Learned estimates of DFT results for real and hypothetical materials

With ML-r2SCAN+rVV10, we obtain for the (001) surface of Cs2MnSnSe4 (space group Fddd) a valence band maximum below the vacuum level of 4.43 eV.

Calculations on a francium-on-scandium antisite defect (Fr_{Sc}) in FrScO₂ (space group P4/nmm) with ML-r2SCAN with HSE06 band edges (remark: further charges may be stable) yield a (+/0) defect level above the top of the valence band of 1.03 eV.